Estimated by a model fitted to DFT

Within ML-estimated DFT-HSE06, P on In's site next to Y on Ga's site in InGaZnO4 (P2/m) (an ordered alloy) is found to have a binding energy (positive if they attract) (Fermi level at the conduction band's bottom) of 0.43 eV. Na on Si's site next to Y on Si's site in Si2N2O (Cmc21) was studied in ML-DFT-HSE06, where its binding energy (positive if they attract) (Na_Si(+1) + Y_Si(0) → Na_Si–Y_Si(+1)) equals 1.45 eV.